Estimates from a network trained on simulations for possibly hypothetical materials

crystal; method; remark; effective work function [eV]
crystalline Ta3Y on a-ZrO2; ML-r2SCAN; "a learned potential made the glass; this method failed a lab check"; 3.57
crystalline TaWN2 on a-HfO2; ML-r2SCAN; "a learned potential made the glass; this method failed a lab check"; 4.60